Estimates for ideal, clean interfaces

{"compound": "Th2N2Te(103) [I4/mmm]/Rb2PtS2(011) [Immm] interface", "method": "ML-r²SCAN+rVV10", "work per unit area to separate the interface into two free surfaces [J m-2]": 0.39}
{"compound": "Ti2AlN(0001) [P63/mmc]/NaMgF3(001) [Pnma] interface", "method": "ML-r²SCAN+rVV10", "remark": "this method failed a lab check: work of separation", "work per unit area to separate the interface into two free surfaces [J m-2]": 1.11}
{"compound": "Fm-3m Xe(110) on Fd-3m Ca2Nb2O7(110)", "method": "ML-r²SCAN+rVV10", "work per unit area to separate the interface into two free surfaces [J m-2]": 0.16}
{"compound": "SrTiO3(100) [Pm-3m]/ZnGeAs2(110) [I-42d] interface", "method": "ML-r²SCAN+rVV10", "work per unit area to separate the interface into two free surfaces [J m-2]": 0.59}